Estimated by a model fitted to DFT

{"formula": "anatase (O2Ti)", "case": "Mn interstitial neighboring a Co interstitial (Mn(i)–Co(i))", "xc": "ML-estimated HSE06", "remark": "shallow levels aren't counted", "(6+/5+) thermodynamic transition level below the conduction band edge [eV]": 2.16}
{"formula": "gallium nitride GaN", "case": "native Ga interstitial neighboring an O substitutional on N (Ga(i)–O(N))", "xc": "ML-predicted HSE06", "pair binding energy ((O(N)–Ga(i))^× from O(N)^• + Ga(i)^• + 2 e⁻, energy released on pairing) [eV]": 0.82}
{"formula": "beta-N4Si3", "case": "Si vacancy neighboring a La substitutional on Si (VSi–LaSi)", "xc": "ML-predicted HSE06", "pair binding energy ((La(Si)–V(Si))′′′′′ from La(Si)′ + V(Si)′′′′, energy released on pairing) [eV]": -0.58}
{"formula": "ordered Hf0.5Zr0.5O2", "sg": "Pc, monoclinic", "case": "Li interstitial neighboring a Be interstitial (Li(i)–Be(i)), an ordered alloy", "xc": "estimated HSE06", "pair binding energy (neutral pair from neutral constituents, energy released on pairing) [eV]": 0.38}
{"formula": "alpha-quartz SiO2", "sg": "P3221", "case": "Sb on Si's site next to interstitial N", "xc": "ML-estimated HSE06", "pair binding energy (neutral pair from neutral constituents, energy released on pairing) [eV]": 3.4}
{"formula": "monoclinic Ga2O3", "case": "Cl interstitial neighboring a La substitutional on Ga (Cl(i)–La(Ga))", "xc": "estimated HSE06", "remark": "shallow levels aren't counted", "(2+/1+) thermodynamic transition level above the valence band edge [eV]": 0.34}
{"formula": "alpha-Al2O3", "sg": "R-3c", "case": "Sc on Al's site next to Ta on Al's site", "xc": "ML-estimated HSE06", "remark": "shallow levels aren't counted", "(1+/0) thermodynamic transition level above the valence band edge [eV]": 5.64}
{"formula": "zinc selenide ZnSe", "case": "Zr substitutional on Zn neighboring an Al substitutional on Zn (ZrZn–AlZn)", "xc": "ML-predicted HSE06", "remark": "shallow levels aren't counted", "(2+/1+) thermodynamic transition level above the valence band edge [eV]": 1.53}
{"formula": "magnesium oxide MgO", "case": "Cd substitutional on Mg neighboring a C substitutional on O (CdMg–CO)", "xc": "ML-predicted HSE06", "remark": "shallow levels aren't counted", "(0/1−) thermodynamic transition level below the conduction band edge [eV]": 3.18}
{"formula": "monoclinic HfO2", "case": "N interstitial neighboring a Ba substitutional on Hf (N(i)–Ba(Hf))", "xc": "estimated HSE06", "remark": "shallow levels aren't counted", "(0/1−) thermodynamic transition level above the valence band edge [eV]": 2.4}
{"formula": "4H-CSi", "sg": "P63mc, hexagonal", "case": "Te substitutional on Si neighboring a Sc substitutional on Si (TeSi–ScSi)", "xc": "ML-predicted HSE06", "pair binding energy ((Sc(Si)–Te(Si))′ from Sc(Si)′ + Te(Si)^×, energy released on pairing) [eV]": 0.21}
{"formula": "2H-Se2W", "sg": "P63/mmc, hexagonal", "case": "P substitutional on Se neighboring an Al substitutional on W (PSe–AlW)", "xc": "estimated HSE06", "pair binding energy (p-type limit, E_F = E_v, energy released on pairing) [eV]": 0.52}
{"formula": "rutile GeO2", "sg": "P42/mnm, tetragonal", "case": "B substitutional on Ge neighboring an Al substitutional on Ge (BGe–AlGe)", "xc": "ML-HSE06", "pair binding energy (p-type limit, E_F = E_v, energy released on pairing) [eV]": 1.03}
{"formula": "Ge", "case": "single vacancy neighboring substitutional Bi (VGe–BiGe)", "xc": "ML-predicted HSE06", "remark": "shallow levels aren't counted", "(2−/3−) thermodynamic transition level above the valence band edge [eV]": 0.6}
{"formula": "gallium arsenide GaAs", "case": "As vacancy neighboring a P substitutional on Ga (VAs–PGa)", "xc": "ML-HSE06", "remark": "shallow levels aren't counted", "(2+/1+) thermodynamic transition level above the valence band edge [eV]": 0.15}
{"formula": "Si", "case": "substitutional La neighboring substitutional Ag (LaSi–AgSi)", "xc": "ML-HSE06", "pair binding energy ((Ag(Si)–La(Si))′ from Ag(Si)^× + La(Si)′, energy released on pairing) [eV]": 1.69}
{"formula": "indium gallium zinc oxide InGaZnO4", "sg": "P2/m, monoclinic", "case": "Re substitutional on Ga neighboring a Ge substitutional on In (ReGa–GeIn), an ordered alloy", "xc": "estimated HSE06", "pair binding energy ((Ge(In)–Re(Ga))^• from Ge(In)^• + Re(Ga)^×, energy released on pairing) [eV]": 0.01}
{"formula": "zinc blende SZn", "sg": "F-43m, cubic", "case": "N substitutional on S neighboring a Mg substitutional on Zn (NS–MgZn)", "xc": "ML-estimated HSE06", "pair binding energy (n-type limit, E_F = E_c, energy released on pairing) [eV]": 0.34}
{"formula": "copper oxide Cu2O", "sg": "Pn-3m, cubic", "case": "Sn substitutional on Cu neighboring a Sn substitutional on Cu (SnCu–SnCu)", "xc": "estimated HSE06", "pair binding energy ((Sn(Cu)–Sn(Cu))^•• from Sn(Cu)^• + Sn(Cu)^•, energy released on pairing) [eV]": -0.36}
{"formula": "hexagonal BN", "case": "Na substitutional on B neighboring B on the N site (NaB–BN)", "xc": "ML-estimated HSE06", "remark": "shallow levels aren't counted", "(0/1−) thermodynamic transition level above the valence band edge [eV]": 2.94}
{"formula": "HfSiO4", "sg": "I41/amd", "case": "Zn on Hf's site next to a vacancy of Hf", "xc": "estimated HSE06", "remark": "shallow levels aren't counted", "(2−/4−) thermodynamic transition level above the valence band edge [eV]": 2.35}
{"formula": "aluminum nitride AlN", "case": "Ta substitutional on Al neighboring a Hf substitutional on Al (TaAl–HfAl)", "xc": "estimated HSE06", "pair binding energy (E_F = E_v + E_g/2, energy released on pairing) [eV]": -1}
{"formula": "gallium phosphide GaP", "case": "Br(i) migration, q = -1", "xc": "surrogate r²SCAN", "migration barrier [eV]": 0.92}
{"formula": "monoclinic O2Zr", "sg": "P21/c, monoclinic", "case": "F interstitial neighboring an O vacancy (F(i)–V(O))", "xc": "ML-estimated HSE06", "pair binding energy ((V(O)–F(i))^× from V(O)^• + F(i)′, energy released on pairing) [eV]": 1.1}
{"formula": "tantalum carbide TaC", "sg": "Fm-3m, cubic", "case": "diffusion of the Re(C)-V(C) complex, rock-salt", "xc": "estimated r²SCAN", "migration barrier [eV]": 4.19}
{"formula": "zircon-type O4SiZr", "case": "Hf substitutional on Zr neighboring a Be substitutional on Si (HfZr–BeSi)", "xc": "ML-HSE06", "remark": "shallow levels aren't counted", "(2+/1+) thermodynamic transition level above the valence band edge [eV]": 0.05}
{"formula": "tetragonal SrTiO3", "sg": "I4/mcm", "case": "C on O's site next to Mg on Ti's site", "xc": "surrogate HSE06", "pair binding energy ((C(O)–Mg(Ti))^•••• from C(O)^•••••• + Mg(Ti)′′, energy released on pairing) [eV]": 1.15}
{"formula": "cubic CaF2", "case": "Cu interstitial neighboring a Zr substitutional on Ca (Cu(i)–Zr(Ca))", "xc": "ML-estimated HSE06", "remark": "shallow levels aren't counted", "(0/1−) thermodynamic transition level above the valence band edge [eV]": 8.45}
{"formula": "ZnO", "sg": "P63mc", "case": "Fe migration by the interstitial mechanism, wurtzite, charge +1", "xc": "surrogate HSE06", "migration barrier [eV]": 0.48}
{"formula": "C", "sg": "Fd-3m, cubic", "case": "diffusion of the As(C)-V(C) complex, diamond-cubic, q = +1", "xc": "ML-predicted r²SCAN", "migration barrier [eV]": 9.35}
{"formula": "cubic In2O3", "case": "H interstitial neighboring a Mo substitutional on In (H(i)–Mo(In))", "xc": "ML-estimated HSE06", "remark": "shallow levels aren't counted", "(4+/3+) thermodynamic transition level above the valence band edge [eV]": 1.32}
{"formula": "sinoite (N2OSi2)", "case": "O on the N site neighboring a F substitutional on N (ON–FN)", "xc": "ML-HSE06", "remark": "shallow levels aren't counted", "(3+/1+) thermodynamic transition level below the conduction band edge [eV]": 4.65}